{"formula": "TiNbNSe", "sg": "P63mc", "xc": "ML-r²SCAN", "Poisson ratio": 0.259}
{"formula": "Sc5Al4", "sg": "I4/mmm", "xc": "ML-r²SCAN", "Poisson ratio": 0.246}
{"formula": "tetragonal La2Pd4GaGe3", "sg": "P-4m2, No. 115", "xc": "ML-r²SCAN", "Poisson ratio": 0.362}
{"formula": "orthorhombic Ti6Re3Ge13Ir8Pt6", "sg": "Cmcm, No. 63", "xc": "ML-r²SCAN", "Poisson ratio": 0.321}
{"formula": "triclinic C18H42As4O4", "sg": "P-1, No. 2", "xc": "ML-r2SCAN+rVV10", "Poisson ratio": 0.287}
{"formula": "tetragonal Co2FeGa5", "sg": "P42/m, No. 84", "xc": "ML-r²SCAN", "Poisson ratio": 0.256}
{"formula": "rhombohedral LiPdAlF6", "sg": "R3, No. 146", "xc": "ML-r²SCAN", "Poisson ratio": 0.290}
{"formula": "monoclinic Ho3Mo2Ge4", "sg": "C2/m, No. 12", "xc": "ML-r²SCAN", "Poisson ratio": 0.259}
{"formula": "tetragonal Al2Ga3FeCoPd3Pt2", "sg": "I4/mmm, No. 139", "xc": "ML-r²SCAN", "Poisson ratio": 0.365}
{"formula": "ScCu6Rh", "sg": "Fm-3m", "xc": "ML-r²SCAN", "Poisson ratio": 0.352}
{"formula": "orthorhombic Pm3Co4MoH", "sg": "Immm, No. 71", "xc": "ML-r²SCAN", "Poisson ratio": 0.352}
{"formula": "In4GeTe4", "sg": "C2/m", "xc": "ML-r2SCAN+rVV10", "Poisson ratio": 0.269}